# Estimates from a network trained on simulations for real and hypothetical materials (not calculations)

[ML-r2SCAN+rVV10 with HSE06 band edges] monoclinic AlCdAgTe3 (No. 8), thulium dopant on a cadmium site (TmCd), Δμ at the growth limit of lowest defect ΔHf (remark: further charges may be stable): defect formation energy with EF halfway between the VBM and CBM = 1.7 eV
[an ML model of the study of a defect (r2SCAN, against HSE06's band edges)] cubic NbScBa2O6 (No. 225), interstitial bromine (Br_{i}) (remark: further charges may be stable): mid-gap defect formation energy in the most favourable chemical-potential limit = 7.0 eV
[ML-r2SCAN with HSE06 band edges] AlF3 (R-3c), Hf on Al's site, in the growth that favours it most (remark: further charges may be stable): defect formation energy with EF halfway between the VBM and CBM = -0.7 eV
[ML-r2SCAN+rVV10 with HSE06 band edges] monoclinic GaCuTeSe (No. 9), arsenic dopant on a selenium site (AsSe), Δμ at the growth limit of lowest defect ΔHf (remark: further charges may be stable): defect formation energy with EF halfway between the VBM and CBM = 0.2 eV
[an ML model of the study of a defect (r2SCAN, against HSE06's band edges)] monoclinic ordered Ga0.75Al0.25N (No. 8), rhodium dopant on an aluminum site (RhAl) (remark: further charges may be stable): mid-gap defect formation energy in the most favourable chemical-potential limit = 5.6 eV
[ML-r2SCAN+rVV10 with HSE06 band edges] rhombohedral AlBiS3 (No. 160), tin dopant on a bismuth site (SnBi), Δμ at the growth limit of lowest defect ΔHf (remark: further charges may be stable): defect formation energy with EF halfway between the VBM and CBM = 0.2 eV
[ML-r2SCAN with HSE06 band edges] MgSiO3 (R-3), Al on Si's site, in the growth that favours it most (remark: further charges may be stable): defect formation energy with EF halfway between the VBM and CBM = -0.9 eV
[ML-r2SCAN with HSE06 band edges] trigonal CaSb2O6 (No. 162), silicon dopant on an antimony site (SiSb), Δμ at the growth limit of lowest defect ΔHf (remark: further charges may be stable): defect formation energy with EF halfway between the VBM and CBM = 2.2 eV
[an ML model of the study of a defect (r2SCAN, against HSE06's band edges)] monoclinic V3LaO9 (No. 11), molybdenum dopant on a vanadium site (Mo_{V}) (remark: further charges may be stable): mid-gap defect formation energy in the most favourable chemical-potential limit = -0.4 eV
[ML-r2SCAN with HSE06 band edges] orthorhombic BiAgSCl2 (No. 63), nickel dopant on a bismuth site (NiBi), Δμ at the growth limit of lowest defect ΔHf (remark: further charges may be stable): defect formation energy with EF halfway between the VBM and CBM = 1.1 eV
[ML-r2SCAN with HSE06 band edges] RhGeTe (#61), Au-on-Te substitution, in the growth limit that most favours this defect (remark: further charges may be stable): defect formation energy with EF halfway between the VBM and CBM = 1.8 eV
[ML-r2SCAN+rVV10 with HSE06 band edges] orthorhombic AlGaSe3 (No. 36), aluminum-site vacancy (VAl), Δμ at the growth limit of lowest defect ΔHf (remark: further charges may be stable): defect formation energy with EF halfway between the VBM and CBM = 1.4 eV
[ML-r2SCAN with HSE06 band edges] tetragonal GaCuBr4 (No. 112), copper-site vacancy (VCu), Δμ at the growth limit of lowest defect ΔHf (remark: further charges may be stable): defect formation energy with EF halfway between the VBM and CBM = -0.4 eV
[ML-r2SCAN with HSE06 band edges] tetragonal Bi2ErO4Cl (No. 123), tin dopant on a bismuth site (SnBi), Δμ at the growth limit of lowest defect ΔHf (remark: further charges may be stable): defect formation energy with EF halfway between the VBM and CBM = 1.1 eV
[an ML model of the study of a defect (r2SCAN+rVV10, against HSE06's band edges)] hexagonal InSb (No. 186), aluminum dopant on an indium site (AlIn) (remark: further charges may be stable): mid-gap defect formation energy in the most favourable chemical-potential limit = 0.0 eV
[an ML model of the study of a defect (r2SCAN, against HSE06's band edges)] tetragonal WMgSiN4 (No. 82), interstitial lithium (Li_{i}) (remark: further charges may be stable): mid-gap defect formation energy in the most favourable chemical-potential limit = 0.1 eV
[ML-r2SCAN with HSE06 band edges] triclinic C10H10BrO5P (No. 2), oxygen-site vacancy (VO), Δμ at the growth limit of lowest defect ΔHf (remark: further charges may be stable): defect formation energy with EF halfway between the VBM and CBM = 0.9 eV
[ML-r2SCAN with HSE06 band edges] hexagonal ScYO3 (No. 185), fluorine dopant on an oxygen site (FO), Δμ at the growth limit of lowest defect ΔHf (remark: further charges may be stable): defect formation energy with EF halfway between the VBM and CBM = -1.9 eV
[ML-r2SCAN+rVV10 with HSE06 band edges] Ba2OS (P-1), O vacancy, in the growth that favours it most (remark: further charges may be stable): defect formation energy with EF halfway between the VBM and CBM = -1.0 eV
[ML-r2SCAN with HSE06 band edges] orthorhombic Al2Sr2O5 (No. 46), fluorine dopant on an oxygen site (FO), Δμ at the growth limit of lowest defect ΔHf (remark: further charges may be stable): defect formation energy with EF halfway between the VBM and CBM = -0.3 eV
[ML-r2SCAN with HSE06 band edges] Tl2GeS3 (P-1), S vacancy, in the growth that favours it most (remark: further charges may be stable): defect formation energy with EF halfway between the VBM and CBM = 0.7 eV
[ML-r2SCAN+rVV10 with HSE06 band edges] SnZnBaS4 (#43), Dy-on-Sn substitution, in the growth limit that most favours this defect (remark: further charges may be stable): defect formation energy with EF halfway between the VBM and CBM = 1.6 eV
[ML-r2SCAN with HSE06 band edges] rhombohedral TiSrO3 (No. 167), strontium-site vacancy (VSr), Δμ at the growth limit of lowest defect ΔHf (remark: further charges may be stable): defect formation energy with EF halfway between the VBM and CBM = 1.3 eV
[ML-r2SCAN with HSE06 band edges] tetragonal Co5Ta4As5 (No. 82), zirconium dopant on an arsenic site (ZrAs), Δμ at the growth limit of lowest defect ΔHf (remark: further charges may be stable): defect formation energy with EF halfway between the VBM and CBM = 2.6 eV
[ML-r2SCAN+rVV10 with HSE06 band edges] Au2HfO5 (P1), Al on Hf's site, in the growth that favours it most (remark: further charges may be stable): defect formation energy with EF halfway between the VBM and CBM = 1.6 eV
[ML-r2SCAN with HSE06 band edges] tetragonal NdOCl (No. 129), oxygen interstitial (O_{i}), Δμ at the growth limit of lowest defect ΔHf (remark: further charges may be stable): defect formation energy with EF halfway between the VBM and CBM = 2.4 eV
[ML-r2SCAN with HSE06 band edges] orthorhombic VMg2N3 (No. 36), carbon dopant on a nitrogen site (C_{N}), Δμ at the growth limit of lowest defect ΔHf (remark: further charges may be stable): defect formation energy with EF halfway between the VBM and CBM = 2.1 eV
[ML-r2SCAN with HSE06 band edges] tetragonal Cu2La2O2TeS (No. 99), indium dopant on a sulfur site (InS), Δμ at the growth limit of lowest defect ΔHf (remark: further charges may be stable): defect formation energy with EF halfway between the VBM and CBM = 2.3 eV
[ML-r2SCAN with HSE06 band edges] moskvinite YNa2KSi6O15, iron dopant on a sodium site (FeNa), Δμ at the growth limit of lowest defect ΔHf (remark: further charges may be stable): defect formation energy with EF halfway between the VBM and CBM = 0.7 eV
[an ML model of the study of a defect (r2SCAN, against HSE06's band edges)] monoclinic Cu14Ga14CdSe7S22 (No. 5), interstitial calcium (Ca_{i}) (remark: further charges may be stable): mid-gap defect formation energy in the most favourable chemical-potential limit = 3.3 eV
[ML-r2SCAN+rVV10 with HSE06 band edges] Ag4TeO5 (I4/m), Te on Ag's site, in the growth that favours it most (remark: further charges may be stable): defect formation energy with EF halfway between the VBM and CBM = 1.4 eV
[ML-r2SCAN+rVV10 with HSE06 band edges] tetragonal Sn2CdBeAs4 (No. 82), copper dopant on a beryllium site (CuBe), Δμ at the growth limit of lowest defect ΔHf (remark: further charges may be stable): defect formation energy with EF halfway between the VBM and CBM = 0.2 eV